Machine-learning estimates, not calculations

| Compound | Symmetry | Case | Theory | Remark | Result |
|---|---|---|---|---|---|
| beta-Si3N4 | - | Ge on Si's site next to interstitial C | ML-estimated HSE06 | shallow levels aren't counted | ε(0/-1) referenced to the valence band edge 3.51 eV |
| HfO2 | P21/c | Fe_Hf–V_Hf complex in the -5 charge state, monoclinic | estimated r2SCAN | - | migration energy 2.45 eV |
| zinc-blende GaAs | - | Zr in place of one Ga atom beside Nb replacing a Ga atom | ML-HSE06 | - | binding energy at E_F = the conduction band's bottom 0.17 eV |
| bixbyite In2O3 | - | single Cl atom replacing O directly beside an interstitial In atom | surrogate HSE06 | - | binding energy with pair and constituents neutral -0.43 eV |
| α-quartz SiO2 | - | Sr at a site normally held by Si directly beside an empty O lattice site | estimated HSE06 | shallow levels aren't counted | position of the +1/0 level above the VBM 2.28 eV |
| crystalline InGaZnO4, with Ga and Zn ordered in rows | - | nearest-neighbour pair of Y at a site normally held by In and a single Hf atom replacing Zn | surrogate HSE06 | - | binding energy (positive if they attract) (Fermi level at the conduction band's bottom) 0.13 eV |
| corundum (Al2O3) | - | Be_i-F_i pair | ML-HSE06 | - | binding energy of the +3 complex -0.32 eV |
| zinc-blende CdTe | F-43m | Ca-on-Cd substitution paired with one As atom in place of a host Te atom at nearest-neighbour distance | ML-estimated HSE06 | - | fixed-charge binding energy for As_Te(+1) + Ca_Cd(0) → As_Te–Ca_Cd(+1) 0.33 eV |